Estimated by a model fitted to DFT

{"formula": "BaNb7O9(001) [P4/mmm] on Cu(110) [Fm-3m]", "xc": "ML-estimated r2SCAN+rVV10", "work per unit area to separate the interface into two free surfaces [J m⁻²]": 1.4}
{"formula": "Na2Te(110) [Fm-3m] on KI(110) [Fm-3m]", "xc": "ML-estimated r2SCAN+rVV10", "work per unit area to separate the interface into two free surfaces [J m⁻²]": 0.5}
{"formula": "Cr(110) [Im-3m] on FeGa3(111) [P4_2/mnm]", "xc": "ML-estimated r2SCAN+rVV10", "remark": "this method failed a lab check: work of separation", "work per unit area to separate the interface into two free surfaces [J m⁻²]": 3.2}
{"formula": "Al6Ge5(10-11) [R-3c] on Ba3SiO5(110) [I4/mcm]", "xc": "ML-estimated r2SCAN+rVV10", "work per unit area to separate the interface into two free surfaces [J m⁻²]": 1.9}
{"formula": "Pt(110) [Fm-3m] on CaBr2(110) [Pnnm]", "xc": "ML-estimated r2SCAN+rVV10", "remark": "this method failed a lab check: work of separation", "work per unit area to separate the interface into two free surfaces [J m⁻²]": 0.9}
{"formula": "InSb(110) [F-43m] on Sc2Se3(001) [Fddd]", "xc": "ML-estimated r2SCAN+rVV10", "work per unit area to separate the interface into two free surfaces [J m⁻²]": 0.4}
{"formula": "BaCu2O2(100) [I4_1/amd] on K2SO4(100) [Pnma]", "xc": "ML-estimated r2SCAN+rVV10", "work per unit area to separate the interface into two free surfaces [J m⁻²]": 0.7}
{"formula": "ZnTe(110) [F-43m] on RbLaS2(10-14) [R-3m]", "xc": "ML-estimated r2SCAN+rVV10", "work per unit area to separate the interface into two free surfaces [J m⁻²]": 0.4}
{"formula": "Fmmm Cs2P3(001) on P63/mmc MoTe2(0001)", "xc": "ML-estimated r2SCAN+rVV10", "work per unit area to separate the interface into two free surfaces [J m⁻²]": 0.2}
{"formula": "P63/mmc Sm(0001) on Ccce AuSn4(001)", "xc": "ML-estimated r2SCAN+rVV10", "work per unit area to separate the interface into two free surfaces [J m⁻²]": 2.4}
{"formula": "LiPb(11-20) [R-3m] on Ni3C(01-12) [R-3c]", "xc": "ML-estimated r2SCAN+rVV10", "work per unit area to separate the interface into two free surfaces [J m⁻²]": 2.4}
{"formula": "ScAl3(100) [Pm-3m] on NaCl(110) [Fm-3m]", "xc": "ML-estimated r2SCAN+rVV10", "remark": "this method failed a lab check: work of separation", "work per unit area to separate the interface into two free surfaces [J m⁻²]": 0.5}
{"formula": "Ta2C(0001) [P-3m1] on LuMg(110) [Pm-3m]", "xc": "ML-estimated r2SCAN+rVV10", "work per unit area to separate the interface into two free surfaces [J m⁻²]": 3.3}
{"formula": "MgAl2O4(001)–Ce(001) interface", "xc": "ML-estimated r2SCAN+rVV10", "remark": "this method failed a lab check: a work of adhesion's change between two substrates", "reversible work per unit area to separate the interface into two free surfaces [J m⁻²]": 1}
{"formula": "Si2N2O(010) [Cmc2_1] on Ca3VN3(010) [Cmcm]", "xc": "ML-estimated r2SCAN+rVV10", "work per unit area to separate the interface into two free surfaces [J m⁻²]": 2.6}
{"formula": "WSi2(001) [I4/mmm] on MgSc2S4(100) [Fd-3m]", "xc": "ML-estimated r2SCAN+rVV10", "remark": "this method failed a lab check: work of separation", "work per unit area to separate the interface into two free surfaces [J m⁻²]": 1.1}
{"formula": "Al(100) [Fm-3m] on KTaO3(100) [Pm-3m]", "xc": "ML-estimated r2SCAN+rVV10", "remark": "this method failed a lab check: work of separation", "work per unit area to separate the interface into two free surfaces [J m⁻²]": 0.6}
{"formula": "TlInTe2(110) [I4/mcm] on LiF(100) [Fm-3m]", "xc": "ML-estimated r2SCAN+rVV10", "work per unit area to separate the interface into two free surfaces [J m⁻²]": 0.1}
{"formula": "NaTaO3(010)–Ta(110) interface", "xc": "ML-estimated r2SCAN+rVV10", "remark": "this method failed a lab check: a work of adhesion's change between two substrates", "reversible work per unit area to separate the interface into two free surfaces [J m⁻²]": 1.3}
{"formula": "Pm-3m PrCd(100) on Cmcm ScSi(001)", "xc": "ML-estimated r2SCAN+rVV10", "work per unit area to separate the interface into two free surfaces [J m⁻²]": 1.9}
{"formula": "PrH2(111) [Fm-3m] on ZrH2(101) [I4/mmm]", "xc": "ML-estimated r2SCAN+rVV10", "work per unit area to separate the interface into two free surfaces [J m⁻²]": 1.4}
{"formula": "YB6(110) [Pm-3m] on Ni(100) [Fm-3m]", "xc": "ML-estimated r2SCAN+rVV10", "work per unit area to separate the interface into two free surfaces [J m⁻²]": 3.6}
{"formula": "TbAs(100) [Fm-3m] on RuAl(100) [Pm-3m]", "xc": "ML-estimated r2SCAN+rVV10", "work per unit area to separate the interface into two free surfaces [J m⁻²]": 4}
{"formula": "MgAu(100) [Pm-3m] on LuMg(100) [Pm-3m]", "xc": "ML-estimated r2SCAN+rVV10", "work per unit area to separate the interface into two free surfaces [J m⁻²]": 3.5}
{"formula": "P63/mmc La(0001) on I41/amd NbBO4(110)", "xc": "ML-estimated r2SCAN+rVV10", "remark": "this method failed a lab check: work of separation", "work per unit area to separate the interface into two free surfaces [J m⁻²]": 2.1}
{"formula": "ThNi2(10-10) [P6/mmm] on Cu2SnTe3(010) [Imm2]", "xc": "ML-estimated r2SCAN+rVV10", "work per unit area to separate the interface into two free surfaces [J m⁻²]": 1.9}
{"formula": "P63/mmc Ru(10-11) on R-3c Ni3C(11-23)", "xc": "ML-estimated r2SCAN+rVV10", "work per unit area to separate the interface into two free surfaces [J m⁻²]": 5.5}
{"formula": "Zr2InN(0001) [P6_3/mmc] on Tm2O2S(0001) [P-3m1]", "xc": "ML-estimated r2SCAN+rVV10", "remark": "this method failed a lab check: work of separation", "work per unit area to separate the interface into two free surfaces [J m⁻²]": 2.7}
{"formula": "Co2MnSi(111) [Fm-3m] on SrIn2P2(0001) [P6_3/mmc]", "xc": "ML-estimated r2SCAN+rVV10", "remark": "this method failed a lab check: work of separation", "work per unit area to separate the interface into two free surfaces [J m⁻²]": 3.3}
{"formula": "Pnma MoGe2(100) on Pnma Cr3C2(001)", "xc": "ML-estimated r2SCAN+rVV10", "work per unit area to separate the interface into two free surfaces [J m⁻²]": 3.6}
{"formula": "Nb3Sn(100) [Pm-3n] on HgIn(01-12) [R-3m]", "xc": "ML-estimated r2SCAN+rVV10", "work per unit area to separate the interface into two free surfaces [J m⁻²]": 2.3}
{"formula": "Ni2Ge(001) [Pnma] on Ta2C(10-10) [P-3m1]", "xc": "ML-estimated r2SCAN+rVV10", "work per unit area to separate the interface into two free surfaces [J m⁻²]": 5.2}